| formula | space group | method | ε_2 at 2 eV excluding the intraband (Drude) term |
|---|---|---|---|
| Ag9Rh4 | P-43m | ML-r²SCAN | 18.1 |